* In0.5Ga0.5P/ZnSe on Zn0.625Cd0.375S0.125Se0.875(110): ML-HSE06+SOC (remark: this method failed a lab check) conduction band offset Ec(second layer) − Ec(first layer) 0.03 eV
* junction between In0.875Ga0.125As0.875P0.125 and CdS0.5625Se0.4375, strained to InP (001): ML-HSE06+SOC (remark: this method failed a lab check) conduction band offset Ec(second layer) − Ec(first layer) 0.13 eV
* junction between In0.1875Al0.8125As and ZnSe, strained to Ge (110): ML-HSE06+SOC (remark: this method failed a lab check) conduction band offset Ec(second layer) − Ec(first layer) -0.13 eV
* In0.6875Al0.3125As0.3125P0.6875/Al0.0625Ga0.9375P0.625Sb0.375 on GaSb(110): ML-HSE06+SOC (remark: this method failed a lab check) conduction band offset Ec(second layer) − Ec(first layer) -0.04 eV